Surrogate-model predictions

1. α-Al2O3 in R-3c, Y on Al's site next to interstitial Na: surrogate DFT-HSE06 pair binding energy (isolated defects minus complex) for Y_{Al} (q = 0) + Naᵢ (q = -1) ⇌ (Y_{Al}-Naᵢ) (q = -1) 0.94 eV
2. zinc blende ZnS, vacancy-mediated Si diffusion on the S sublattice, charge state 0: ML-predicted DFT-HSE06 migration barrier 2.15 eV
3. zircon-type ZrSiO₄, migration of the Y interstitial, charge state +3: estimated DFT-r2SCAN migration barrier 0.78 eV
4. polar orthorhombic hafnium oxide in Pca2₁, In-Lu pair (In_{Hf}–Lu_{Hf}): ML-estimated DFT-HSE06 pair binding energy (isolated defects minus complex) for neutral defects 0.79 eV